These calculated values have been blurred a little, so none is exact

## monoclinic ZrO2 (space group P21/c), N on O's site next to Sr on Zr's site
approximate hybrid DFT (HSE06) results
binding energy (isolated defects minus complex) for (N_O-Sr_Zr)⁻³ from N_O⁻¹ + Sr_Zr⁻²: -0.89 eV

## 3C-silicon carbide (space group No. 216), vacancy–P complex (VSi–PSi)
approximate hybrid DFT (HSE06) results
remark: P_Si–v_Si can rearrange into a lower defect; v_Si can rearrange into a lower defect
binding energy (isolated defects minus complex) for (P_Si-v_Si)⁰ from P_Si⁺¹ + v_Si⁻¹: 0.85 eV

## cubic yttrium(III) oxide, H–vacancy complex (Hᵢ–v_O)
approximate hybrid DFT (HSE06) results
binding energy (isolated defects minus complex) for (v_O-Hᵢ)⁺³ from v_O⁺² + Hᵢ⁺¹: -0.6 eV

## alpha-quartz silicon dioxide, O–P complex (Oᵢ–P_Si)
approximate hybrid DFT (HSE06) results
binding energy (isolated defects minus complex) for (P_Si-Oᵢ)⁰ from P_Si⁺¹ + Oᵢ⁻¹: 1.36 eV

## ordered zinc-blende GeSi, F hopping between interstitial positions, q = -1
approximate DFT (r2SCAN) results
three-dimensional migration energy: 0.81 eV

## HfO2 (space group Pca21), Si on Hf's site next to Ta on Hf's site
approximate hybrid DFT (HSE06) results
remark: some electrons of Si_Hf–Ta_Hf(-6) may be the host's own; Si_Hf–Ta_Hf(-6) may not be converged; the host may rearrange around Si_Hf–Ta_Hf(-6); some electrons of Ta_Hf(-4) may be the host's own
binding energy (isolated defects minus complex) for (Si_Hf-Ta_Hf)⁻⁶ from Si_Hf⁻² + Ta_Hf⁻⁴: -0.58 eV

## SrTiO3 (space group I4/mcm), Ag migration by the interstitial mechanism, tetragonal, charge +2, unpaired electrons: 1
approximate hybrid DFT (HSE06) results
three-dimensional migration energy: 1.66 eV

## monoclinic HZO (HfZrO₄) (space group No. 7), Si–Sc complex (SiHf–ScHf), an ordered alloy
approximate hybrid DFT (HSE06) results
(0/-1) defect level above the top of the valence band: 0.63 eV

## beta-silicon nitride, vacancy–Ti complex (VN–TiSi)
approximate hybrid DFT (HSE06) results
(+1/0) defect level below the bottom of the conduction band: 3.74 eV

## diamond cubic Si (space group Fd-3m), Pt on Si's site next to Zn on Si's site
approximate hybrid DFT (HSE06) results
remark: at or just beyond a band edge in HSE06
(-1/-2) defect level above the top of the valence band: 1.25 eV

## anatase titania, W hopping between interstitial positions, q = +4
approximate DFT (r2SCAN) results
three-dimensional migration energy: 1.8 eV

## rutile germanium oxide (space group No. 136), H–vacancy complex (Hᵢ–v_O)
approximate hybrid DFT (HSE06) results
remark: the atom fills the vacancy
binding energy (isolated defects minus complex) for (v_O-Hᵢ)⁺¹ from v_O⁰ + Hᵢ⁺¹: 1.4 eV

## gallium(III) nitride (GaN), Zn–S complex (ZnGa–SN)
approximate hybrid DFT (HSE06) results
binding energy (isolated defects minus complex) for neutral defects: 3.42 eV

## CuAu-I ordered InGaAs2 (space group P-4m2), Sn on In's site next to Sn on In's site, an ordered alloy
approximate hybrid DFT (HSE06) results
remark: Sn_In–Sn_In(+2) can rearrange into a lower defect
binding energy (isolated defects minus complex) for neutral defects: -0.54 eV

## wurtzite AlN (space group P63mc), vacancy of N next to interstitial H
approximate hybrid DFT (HSE06) results
binding energy (isolated defects minus complex) for (v_N-Hᵢ)⁰ from v_N⁺¹ + Hᵢ⁻¹: 1.54 eV

## θ-aluminium oxide, Li hopping between interstitial positions, q = +1
approximate DFT (r2SCAN) results
migration barrier height along [0 1 0]: 0.87 eV